# Learned estimates of DFT results for materials that may not exist

Crystal, Symmetry, Theory, Predicted band gap [eV]
AlYSrS₄, "Pnma, No. 62", ML-GW (G0W0@r2SCAN), 4.29
KRbGd2S4, P-6m2, ML-DFT-HSE06, 3.25
Ni₄Pt₃, "Fd-3m, No. 227", ML-DFT-HSE06, 0.00
ZnCa₄O₅, "R-3m, No. 166", ML-DFT-HSE06, 4.98